Task: estimate the ML-r²SCAN result for olivine-type InLiO4Si (at 300 K).
Answer: frequency below which heat is carried (90%) 164 cm-1